Estimates, from a fitted model

# ML-estimated thermal conductivity κ [W/(cm K)]; ML-estimated Debye temperature θ_D [K]; ML-estimated formation enthalpy per atom [eV/atom]
Pb0.3Ba0.7Se (Fm-3m, cubic), 0.0079 184 -1.7
RbEu(MoO4)2, 0.0268 285 -2.5
LuGaO3, 0.099 462 -3.1
MoFeSb, 0.066 363 -0.06
EuNd2O4, 0.0222 350 -3.6
Hf3Pd2.95Ni0.05Sb4, 0.0217 257 -0.75
In8Fe3S15, 0.0207 260 -0.68
HoMo0.99N0.01, 0.166 204 -0.01
PrZn3CdSnP5, 0.0177 308 -0.50
Nd2TeO4, 0.0171 319 -2.9
defect chalcopyrite Al2HgTe4, 0.0117 182 -0.50
Li6Be8O11, 0.098 916 -2.7
Pb5Ga6S14, 0.0110 216 -0.75
PtS4Al, 0.138 325 -0.73
MoMn2, 0.103 441 -0.05
Ca0.2Sr0.8F2, 0.0358 395 -4.2
EuCaFeO4, 0.0443 440 -2.8
Ba2Zn3(PO4)2(WO3)2, 0.0178 327 -2.5
La2NiIr0.23Ti0.77O6, 0.0228 420 -3.0
CsBiTe2, 0.0057 145 -0.63
Nd3ClO4, 0.0311 333 -3.6
Rb3Bi2Cl9, 0.00375 157 -1.6
SnSrTe2, 0.0085 191 -1.1
Ca3GaSb3, 0.0148 246 -0.9